Values estimated by a neural network for materials that may not exist (not first-principles results)

formula  space group  method  result
BaBe2O3  I-4m2  ML-DFT-r2SCAN  electronic permittivity by r2SCAN 3.48
Cs2MnTiTe4  Cc  ML-DFT-r2SCAN  electronic permittivity by r2SCAN 5.41
SbCrO3  C2/c  ML-DFT-HSE06  electronic permittivity 5.36
Tl2BiGaTe4  C2/m  ML-DFT-r2SCAN  electronic permittivity 14.7
Cs2KLi2I5  C2/m  ML-DFT-HSE06  electronic permittivity 2.98
Sr2CoTaO6  Fm-3m  ML-DFT-HSE06  electronic permittivity 4.82
Cu3P2O7  Imma  ML-DFT-HSE06  electronic permittivity 3.29
Mg15Cd5Te4Se16  Cmcm  ML-DFT-r2SCAN  electronic permittivity by r2SCAN 5.05
NaCoPtO4  P4/mmm  ML-r²SCAN and HSE06  electronic permittivity 5.15
Ag2HfTiO5  Cmm2  ML-r²SCAN+U and HSE06  electronic permittivity 4.82
RhScO3  P63cm  ML-DFT-HSE06  electronic permittivity 5.75
Ti2MnSi3O12  Pnnm  ML-r²SCAN+U and HSE06  electronic permittivity 3.80
2H delafossite CuCoO2  -  ML-DFT-HSE06  electronic permittivity 7.02
Ca3SbO4(BO3)  Cc  ML-DFT-r2SCAN  electronic permittivity by r2SCAN 3.23
AgAl(SeO4)2  C2/m  ML-DFT-HSE06  electronic permittivity 2.90
B3SbSe3  R3m  ML-DFT-r2SCAN  electronic permittivity by r2SCAN 9.1
Sr6Mg2Sb2Te5  P-3m1  ML-DFT-HSE06  electronic permittivity 6.32
SrNd2Ga2O7  P42/mnm  ML-DFT-HSE06  electronic permittivity 3.96
Ra2Zn3(PO4)2(TeO3)2  P21/c  ML-r²SCANh  electronic permittivity 3.17
NiCoPO6  P42nm  ML-DFT-HSE06  electronic permittivity 9.9
La4Ga2O9  P21/c  ML-r²SCANh  electronic permittivity 3.62
Na14Br2ClO4F3  R3  ML-DFT-r2SCAN  electronic permittivity by r2SCAN 2.55
Ba2Cr2SiSnO8  P63/m  ML-DFT-HSE06  electronic permittivity 3.74
Mg3SeS2  C2/c  ML-DFT-HSE06  electronic permittivity 5.22